Estimates, from a fitted model

ML-estimated fundamental gap [electron volts]:
CsK₂PdF₅ (#127) = 3.20
Ca₁₂Eu₁₄O₃₃ = 3.60
Bi2Te2.2Se0.8 = 0.24
Cs2Sn0.92In0.08I5.89 = 1.22
Zn₀.₉₄Mn₀.₀₆S = 3.54
CdBiMo₈O₂₅ = 2.24
Fe(YSe₃)₂ = 0.65
K3Ta0.3Nb1.7S11 = 1.94
ErZrAgS₄ = 1.78
PrSI (Pnma) = 2.95
La2PdNiSe6 = 0.41
CsAl0.2W1.8O6 = 3.38
CsRu₀.₃₁W₁.₆₉O₆ = 2.11
Cs₂SnI₅.₆₁Br₀.₃₉ = 1.26
AlV(SeO₄)₂ = 2.80
Ba₂FeO₃F = 2.40